Task: estimate the ML-HSE06 + SOC result for the Al0.0625Ga0.9375As0.5P0.5–Al0.25Ga0.75As0.375P0.625 heterointerface, pseudomorphic on GaAs(001) (remark: this method failed a lab check).
Answer: ΔEv (Al0.0625Ga0.9375As0.5P0.5 relative to Al0.25Ga0.75As0.375P0.625) 0.14 eV

Task: estimate the ML-HSE06 + SOC result for the ZnCdS (Zn content 18.75%)–Al0.1875Ga0.8125As0.3125Sb0.6875 heterointerface, pseudomorphic on Zn0.375Cd0.625Se(001) (remark: this method failed a lab check).
Answer: ΔEv (Zn0.1875Cd0.8125S relative to Al0.1875Ga0.8125As0.3125Sb0.6875) -1.77 eV

Q: What does ML-HSE06 + SOC give for Ge/InP on GaAs(001) (remark: this method failed a lab check)?
A: The ΔEv (Ge relative to InP) is 0.80 eV.

Q: What does ML-HSE06 + SOC give for the AlGaAs (Al content 43.75%)–Al0.75Ga0.25As0.8125P0.1875 heterointerface, pseudomorphic on GaAs(001) (remark: this method failed a lab check)?
A: The ΔEv (Al0.4375Ga0.5625As relative to Al0.75Ga0.25As0.8125P0.1875) is 0.25 eV.

Task: estimate the ML-HSE06 + SOC result for the SiGe (Ge content 37.5%)–Si0.5625Ge0.34375Sn0.09375 heterointerface, pseudomorphic on Si0.75Ge0.25(001) (remark: this method failed a lab check).
Answer: ΔEv (Si0.625Ge0.375 relative to Si0.5625Ge0.34375Sn0.09375) -0.30 eV

Q: What does ML-HSE06 + SOC give for In0.625Al0.375As0.5625P0.4375/In0.6875Ga0.3125P on GaAs(001) (remark: this method failed a lab check)?
A: The ΔEv (In0.625Al0.375As0.5625P0.4375 relative to In0.6875Ga0.3125P) is 0.18 eV.

Task: estimate the ML-HSE06 + SOC result for In0.125Al0.4375Ga0.4375Sb/In0.9375Al0.0625As0.8125Sb0.1875 on GaSb(110) (remark: this method failed a lab check).
Answer: ΔEv (In0.125Al0.4375Ga0.4375Sb relative to In0.9375Al0.0625As0.8125Sb0.1875) 0.34 eV

Q: What does ML-HSE06 + SOC give for In0.75Al0.25As/Al0.6875Ga0.3125As on GaSb(001) (remark: this method failed a lab check)?
A: The ΔEv (In0.75Al0.25As relative to Al0.6875Ga0.3125As) is -0.05 eV.

Task: estimate the ML-HSE06 + SOC result for the SiGe (Ge content 46.875%)–InAlAs (In content 37.5%) heterointerface, pseudomorphic on Si0.875Sn0.125(001) (remark: this method failed a lab check).
Answer: ΔEv (Si0.53125Ge0.46875 relative to In0.375Al0.625As) 0.28 eV

Q: What does ML-HSE06 + SOC give for GaAs/InAs0.0625P0.9375 on GaAs(001) (remark: this method failed a lab check)?
A: The ΔEv (GaAs relative to InAs0.0625P0.9375) is 0.23 eV.

Task: estimate the ML-HSE06 + SOC result for the Hg0.5625Mg0.4375S0.625Se0.375–Al0.3125Ga0.6875As0.8125P0.1875 heterointerface, pseudomorphic on In0.375Al0.625As(001) (remark: this method failed a lab check).
Answer: ΔEv (Hg0.5625Mg0.4375S0.625Se0.375 relative to Al0.3125Ga0.6875As0.8125P0.1875) -0.91 eV

Task: estimate the ML-HSE06 + SOC result for InP0.0625Sb0.9375/Hg0.1875Cd0.8125S0.4375Te0.5625 on Cd0.3125Mg0.6875S0.1875Te0.8125(001) (remark: this method failed a lab check).
Answer: ΔEv (InP0.0625Sb0.9375 relative to Hg0.1875Cd0.8125S0.4375Te0.5625) 0.95 eV

Task: estimate the ML-HSE06 + SOC result for the In0.375Ga0.625As0.25Sb0.75–GaSb heterointerface, pseudomorphic on AlAs0.25Sb0.75(001) (remark: this method failed a lab check).
Answer: ΔEv (In0.375Ga0.625As0.25Sb0.75 relative to GaSb) -0.05 eV

Q: What does ML-HSE06 + SOC give for the AlGaSb (Al content 81.25%)–In0.4375Al0.5625As0.625P0.375 heterointerface, pseudomorphic on GaAs0.3125Sb0.6875(001) (remark: this method failed a lab check)?
A: The ΔEv (Al0.8125Ga0.1875Sb relative to In0.4375Al0.5625As0.625P0.375) is 0.75 eV.

Q: What does ML-HSE06 + SOC give for GaAs/GaAs0.4375P0.5625 on Al0.5Ga0.5P(001) (remark: this method failed a lab check)?
A: The ΔEv (GaAs relative to GaAs0.4375P0.5625) is 0.37 eV.

Q: What does ML-HSE06 + SOC give for the InGaAs (In content 81.25%)–In0.5Al0.5As0.75Sb0.25 heterointerface, pseudomorphic on In0.125Al0.875Sb(001) (remark: this method failed a lab check)?
A: The ΔEv (In0.8125Ga0.1875As relative to In0.5Al0.5As0.75Sb0.25) is 0.03 eV.

Task: estimate the ML-HSE06 + SOC result for In0.1875Ga0.8125As0.25Sb0.75/AlAs0.125Sb0.875 on Al0.25Ga0.75P(001) (remark: this method failed a lab check).
Answer: ΔEv (In0.1875Ga0.8125As0.25Sb0.75 relative to AlAs0.125Sb0.875) 0.46 eV

Task: estimate the ML-HSE06 + SOC result for the GaAs0.3125P0.5Sb0.1875–InGaP (In content 56.25%) heterointerface, pseudomorphic on InP(001) (remark: this method failed a lab check).
Answer: ΔEv (GaAs0.3125P0.5Sb0.1875 relative to In0.5625Ga0.4375P) 0.47 eV

Q: What does ML-HSE06 + SOC give for the AlGaP (Al content 87.5%)–GaP heterointerface, pseudomorphic on GaAs(001) (remark: this method failed a lab check)?
A: The ΔEv (Al0.875Ga0.125P relative to GaP) is -0.54 eV.

Task: estimate the ML-HSE06 + SOC result for the AlAs–In0.1875Al0.3125Ga0.5As0.875Sb0.125 heterointerface, pseudomorphic on In0.6875Al0.3125P(001) (remark: this method failed a lab check).
Answer: ΔEv (AlAs relative to In0.1875Al0.3125Ga0.5As0.875Sb0.125) -0.55 eV

Q: What does ML-HSE06 + SOC give for the HgMgSe (Hg content 50%)–ZnSeTe (Te content 87.5%) heterointerface, pseudomorphic on GaSb(001) (remark: this method failed a lab check)?
A: The ΔEv (Hg0.5Mg0.5Se relative to ZnSe0.125Te0.875) is -0.75 eV.

Q: What does ML-HSE06 + SOC give for the InAs–Al0.0625Ga0.9375P0.125Sb0.875 heterointerface, pseudomorphic on InP(001) (remark: this method failed a lab check)?
A: The ΔEv (InAs relative to Al0.0625Ga0.9375P0.125Sb0.875) is -0.53 eV.

Q: What does ML-HSE06 + SOC give for the AlGaSb (Al content 31.25%)–In0.625Al0.1875Ga0.1875As0.5Sb0.5 heterointerface, pseudomorphic on GaSb(001) (remark: this method failed a lab check)?
A: The ΔEv (Al0.3125Ga0.6875Sb relative to In0.625Al0.1875Ga0.1875As0.5Sb0.5) is 0.18 eV.

Task: estimate the ML-HSE06 + SOC result for the InGaAs (In content 12.5%)–InGaP (In content 25%) heterointerface, pseudomorphic on InP(001) (remark: this method failed a lab check).
Answer: ΔEv (In0.125Ga0.875As relative to In0.25Ga0.75P) 0.26 eV